ZrWN2 in C2/m, (10-1) surface; ML-DFT-r2SCAN; surface energy: 1.4 J/m²
orthorhombic Ge3La5N (0 1 3) surface in #62; ML-DFT-r2SCAN; surface energy: 0.9 J/m²
orthorhombic Mg3Mn3Ni2O8 (0 1 1) surface in #21; ML-r2SCAN+U; surface energy: 1.2 J/m²
orthorhombic Al4GaN5 (3 1 0) surface in #36; ML-DFT-r2SCAN; surface energy: 2.4 J/m²
trigonal Ge2Mo3ZnZr (0001) surface in #143; ML-DFT-r2SCAN; surface energy: 1.9 J/m²
orthorhombic Ba2NbS4 (0 1 2) surface in #19; ML-DFT-r2SCAN; surface energy: 0.4 J/m²
RhZrTi2Sb2 in I4mm, (112) surface; ML-DFT-PBEsol; surface energy: 1.4 J/m²
hexagonal Ga8O6Sn3 (0001) surface in #187; ML-r2SCAN+rVV10; surface energy: 0.3 J/m²